Properties predicted by machine learning

ML-HSE06 + SOC run on InP/Mg0.875Cd0.125S grown on InP(001) (remark: this method failed a lab check) finished: conduction band discontinuity ΔEc (positive if higher in Cd0.125Mg0.875S) = 0.77 eV
ML-HSE06 + SOC run on Al0.875In0.125N/In0.25Al0.375Ga0.375N grown on In0.125Ga0.875N(0001) (remark: this method failed a lab check) finished: conduction band discontinuity ΔEc (positive if higher in In0.25Al0.375Ga0.375N) = -0.86 eV
ML-HSE06 + SOC run on Ga0.5625In0.4375P/Ge grown on Si(001) (remark: this method failed a lab check) finished: conduction band discontinuity ΔEc (positive if higher in Ge) = -0.04 eV
ML-HSE06 + SOC run on MgTe0.125Se0.875/In0.5Al0.1875Ga0.3125As grown on InAs(110) (remark: this method failed a lab check) finished: conduction band discontinuity ΔEc (positive if higher in In0.5Al0.1875Ga0.3125As) = -1.08 eV
ML-HSE06 + SOC run on Ga0.3125Al0.6875Sb/Ga0.8125Al0.1875Sb grown on GaSb(001) (remark: this method failed a lab check) finished: conduction band discontinuity ΔEc (positive if higher in Al0.1875Ga0.8125Sb) = -0.31 eV
ML-HSE06 + SOC run on Si/Ge0.1875Si0.8125 grown on Si0.25Ge0.75(110) (remark: this method failed a lab check) finished: conduction band discontinuity ΔEc (positive if higher in Si0.8125Ge0.1875) = 0.11 eV
ML-HSE06 + SOC run on Ga0.4375In0.5625As/In0.6875Ga0.3125As0.5P0.5 grown on InAs0.4375P0.5625(001) (remark: this method failed a lab check) finished: conduction band discontinuity ΔEc (positive if higher in In0.6875Ga0.3125As0.5P0.5) = 0.18 eV
ML-HSE06 + SOC run on In0.125Al0.6875Ga0.1875As/In0.375Al0.5625Ga0.0625As grown on In0.8125Ga0.1875As0.3125P0.6875(001) (remark: this method failed a lab check) finished: conduction band discontinuity ΔEc (positive if higher in In0.375Al0.5625Ga0.0625As) = -0.17 eV
ML-HSE06 + SOC run on Si/Ge0.65625Si0.34375 grown on Si0.21875Ge0.78125(001) (remark: this method failed a lab check) finished: conduction band discontinuity ΔEc (positive if higher in Si0.34375Ge0.65625) = 0.60 eV
ML-HSE06 + SOC run on In0.9375Al0.0625As0.9375Sb0.0625/Ga0.75Al0.25Sb grown on Zn0.4375Mg0.5625Se(001) (remark: this method failed a lab check) finished: conduction band discontinuity ΔEc (positive if higher in Al0.25Ga0.75Sb) = 0.91 eV
ML-HSE06 + SOC run on In0.5Ga0.5As/ZnS on ZnSe(001) (remark: this method failed a lab check) finished: conduction band discontinuity ΔEc (positive if higher in ZnS) = 0.58 eV
ML-HSE06 + SOC run on In0.25Ga0.75As0.6875Sb0.3125/InP on InP(001) (remark: this method failed a lab check) finished: conduction band discontinuity ΔEc (positive if higher in InP) = 0.10 eV
ML-HSE06 + SOC run on Ge0.84375Si0.15625/Ga0.875In0.125As grown on GaAs(001) (remark: this method failed a lab check) finished: conduction band discontinuity ΔEc (positive if higher in In0.125Ga0.875As) = -0.17 eV
ML-HSE06 + SOC run on InP0.6875As0.3125/Ge grown on AlP(001) (remark: this method failed a lab check) finished: conduction band discontinuity ΔEc (positive if higher in Ge) = 0.33 eV
ML-HSE06 + SOC run on In0.625Ga0.375As0.875P0.125/Al0.75Ga0.25Sb on InAs(001) (remark: this method failed a lab check) finished: conduction band discontinuity ΔEc (positive if higher in Al0.75Ga0.25Sb) = 1.27 eV
ML-HSE06 + SOC run on Ga0.875Al0.125As/Ga0.875Al0.125P grown on GaAs(001) (remark: this method failed a lab check) finished: conduction band discontinuity ΔEc (positive if higher in Al0.125Ga0.875P) = -0.07 eV
ML-HSE06 + SOC run on In0.5Al0.0625Ga0.4375As/Al0.9375Ga0.0625As0.5Sb0.5 grown on InP(001) (remark: this method failed a lab check) finished: conduction band discontinuity ΔEc (positive if higher in Al0.9375Ga0.0625As0.5Sb0.5) = 0.83 eV
ML-HSE06 + SOC run on AlAs0.0625P0.0625Sb0.875/AlSb on InAs0.875P0.125(001) (remark: this method failed a lab check) finished: conduction band discontinuity ΔEc (positive if higher in AlSb) = 0.03 eV
ML-HSE06 + SOC run on GaP0.4375As0.5625/In0.1875Al0.6875Ga0.125P grown on GaAs(001) (remark: this method failed a lab check) finished: conduction band discontinuity ΔEc (positive if higher in In0.1875Al0.6875Ga0.125P) = -0.33 eV
ML-HSE06 + SOC run on Ga0.6875In0.3125P/In0.4375Ga0.5625As0.1875P0.8125 grown on GaP(001) (remark: this method failed a lab check) finished: conduction band discontinuity ΔEc (positive if higher in In0.4375Ga0.5625As0.1875P0.8125) = -0.09 eV
ML-HSE06 + SOC run on ZnSe/AlSb0.125As0.875 grown on InP(001) (remark: this method failed a lab check) finished: conduction band discontinuity ΔEc (positive if higher in AlAs0.875Sb0.125) = 0.21 eV
ML-HSE06 + SOC run on In0.875Ga0.125As0.625P0.375/In0.3125Ga0.6875As0.75Sb0.25 on GaSb(001) (remark: this method failed a lab check) finished: conduction band discontinuity ΔEc (positive if higher in In0.3125Ga0.6875As0.75Sb0.25) = 0.01 eV
ML-HSE06 + SOC run on AlSb0.9375As0.0625/Al0.375In0.625Sb grown on GaSb(001) (remark: this method failed a lab check) finished: conduction band discontinuity ΔEc (positive if higher in In0.625Al0.375Sb) = -0.19 eV
ML-HSE06 + SOC run on Ga0.125Al0.875As/In0.1875Ga0.8125As0.875Sb0.125 grown on GaAs(001) (remark: this method failed a lab check) finished: conduction band discontinuity ΔEc (positive if higher in In0.1875Ga0.8125As0.875Sb0.125) = -0.35 eV